{"compound": "In impurity in Al at T = 850 K", "method": "ML-r²SCAN", "Gibbs free energy of grain boundary segregation [eV]": -0.49}
{"compound": "Mg impurity in Ni at T = 850 K", "method": "ML-r²SCAN", "Gibbs free energy of grain boundary segregation [eV]": -0.55}
{"compound": "Cd impurity in Au at T = 750 K", "method": "ML-r²SCAN", "Gibbs free energy of grain boundary segregation [eV]": -0.23}
{"compound": "Tl impurity in Mo at T = 550 K", "method": "ML-r²SCAN", "Gibbs free energy of grain boundary segregation [eV]": -1.37}